Estimates for ideal, clean interfaces

Ru(0001) deposited on C40-structured TaSi₂(0001) by surrogate r2SCAN+rVV10 (remark: this method has passed no lab check, and failed one on pairs that react) -> work of separation (WoS) 5 J m-2
TiCoSb(100) on top of LiCl(100) by surrogate r2SCAN+rVV10 -> work of interfacial separation 0.5 J m-2
Er(0001) on top of Sr₄P₂O(101) by surrogate r2SCAN+rVV10 (remark: this method failed a lab check: work of separation) -> work of interfacial separation 1.3 J m-2
Co₂AlSi₂(112̄0) on top of Pt(111) by surrogate r2SCAN+rVV10 -> work of interfacial separation 4.3 J m-2
Ia-3 Dy2O3(110) on Pnma LaYO3(001) by surrogate r2SCAN+rVV10 -> work of interfacial separation 1.6 J m-2
TaGe₂(101̄0) on top of RuSi(100) by surrogate r2SCAN+rVV10 (remark: this method failed a lab check: work of separation) -> work of interfacial separation 3.4 J m-2
Im-3m K(110) on Cmc21 MoP2(021) by surrogate r2SCAN+rVV10 -> work of interfacial separation 1 J m-2
TiSi(001) on top of Y₂C(0001) by surrogate r2SCAN+rVV10 -> work of interfacial separation 2.6 J m-2
NdCd(100) on top of Na(100) by surrogate r2SCAN+rVV10 -> work of interfacial separation 0.8 J m-2
Ba₂ZnO₃(001) on top of GaP(110) by surrogate r2SCAN+rVV10 -> work of interfacial separation 1.4 J m-2
Ga(010) deposited on rock salt-structured CaO(110) by surrogate r2SCAN+rVV10 (remark: this method failed a lab check: a work of adhesion's change between two substrates) -> work of separation (WoS) 1.5 J m-2
CrB(010) on top of tetragonal BaTiO₃(110) by surrogate r2SCAN+rVV10 (remark: this method failed a lab check: work of separation) -> work of interfacial separation 1.7 J m-2
Mo₃Ge(100) on top of Zr₃O(101̄1) by surrogate r2SCAN+rVV10 -> work of interfacial separation 3.8 J m-2
Sm₂O₂S(0001) on top of InGaO₃(0001) by surrogate r2SCAN+rVV10 -> work of interfacial separation 1.5 J m-2
Pm-3m NdB6(111) on R-3m B13C2(01-12) by surrogate r2SCAN+rVV10 -> work of interfacial separation 3 J m-2
Ni(100) on top of BaAgSb(0001) by surrogate r2SCAN+rVV10 (remark: this method failed a lab check: work of separation) -> work of interfacial separation 0.9 J m-2
Nb₄O₅(100) on top of Ta(110) by surrogate r2SCAN+rVV10 -> work of interfacial separation 4.3 J m-2
P42/mnm MoO2(001) on I-4 Ti3Ge(110) by surrogate r2SCAN+rVV10 -> work of interfacial separation 3.6 J m-2
NiSi₂(111) on top of K₂Te(111) by surrogate r2SCAN+rVV10 (remark: this method failed a lab check: work of separation) -> work of interfacial separation 0.4 J m-2
Nb(100) on top of Ta₂B(001) by surrogate r2SCAN+rVV10 -> work of interfacial separation 4.7 J m-2
Fm-3m YSb(100) on P42/mnm TaO2(100) by surrogate r2SCAN+rVV10 -> work of interfacial separation 1 J m-2
PdSb₂(100) on top of Nb₂B₃(010) by surrogate r2SCAN+rVV10 -> work of interfacial separation 2.7 J m-2
Zr(0001) deposited on ζ-Fe2N-structured W₂C(111) by surrogate r2SCAN+rVV10 (remark: this method has passed no lab check, and failed one on pairs that react) -> work of separation (WoS) 4.4 J m-2
I4/mmm In(101) on R-3c NaNO3(0001) by surrogate r2SCAN+rVV10 (remark: this method failed a lab check: work of separation) -> work of interfacial separation 0.3 J m-2